Surrogate-model predictions

Compound & Functional & Remark & Interfacial work of separation [J m-2] \\
\hline
Bi2O3 (010) with a Pb (001) overlayer & surrogate r2SCAN+rVV10 & this method failed a lab check: a work of adhesion's change between two substrates & 0.41 \\
HfC (110) with a Rh (001) overlayer & surrogate r2SCAN+rVV10 & this method has passed no lab check, and failed one on pairs that react & 5.36 \\
P-3m1 NiTe2 (0001)/P-3m1 Ho2O2Se (01-11) & surrogate r2SCAN+rVV10 & this method failed a lab check: work of separation & 0.4 \\
Pm-3m Ti3AlC (110)/P6_3/mmc Er (0001) & surrogate r2SCAN+rVV10 & - & 3.37 \\
Pm-3m YbIn (100)/Fd-3m ScNi2 (100) & surrogate r2SCAN+rVV10 & - & 2.76 \\
Fm-3m Rb2PtCl6 (111)/P-6m2 InSe (0001) & surrogate r2SCAN+rVV10 & - & 0.23 \\
P6422 TaSi2(10-10) on P21/m HfTe3(001) & surrogate r2SCAN+rVV10 & - & 1.49 \\
Cc Cu2GeSe3 (010)/Cmc2_1 BaMgF4 (010) & surrogate r2SCAN+rVV10 & - & 0.48 \\
P4/mmm CoPt (100)/P-6m2 MoP (10-11) & surrogate r2SCAN+rVV10 & - & 3.9 \\
P4_2/mnm FeGa3 (111)/F-43m InAs (111)A & surrogate r2SCAN+rVV10 & - & 1.73 \\
Pnma BaH2 (100)/Fm-3m Ba2MgWO6 (100) & surrogate r2SCAN+rVV10 & - & 1.85 \\
Fm-3m HgF2 (111)/Pmn2_1 AgCd2GaS4 (010) & surrogate r2SCAN+rVV10 & - & 1.13 \\
P4/mbm Nb3Si2(100) on P21/c ZrO2(11-1) & surrogate r2SCAN+rVV10 & this method failed a lab check: work of separation & 2.07 \\
Pm-3m TiRu (110)/P2_12_12_1 KAs (001) & surrogate r2SCAN+rVV10 & this method failed a lab check: work of separation & 1.58 \\
Fm-3m TiN (100)/Fm-3m LuS (100) & surrogate r2SCAN+rVV10 & - & 1.02 \\
P6_3/mcm Hf5Si3 (0001)/P4/nmm LaOF (101) & surrogate r2SCAN+rVV10 & this method failed a lab check: work of separation & 1.67 \\